Output of a DFT surrogate for real and hypothetical materials (not simulated directly):

At the ML-r2SCAN level, Zr4ZnCu3Pd15 in Pm shows a reflectance (λ = 550 nm) of 55.6 %.
At the ML-r2SCAN level, Mg3Ir4Sn13 in Pm-3n shows an electronic DOS at the Fermi energy of 0.406 per eV per atom.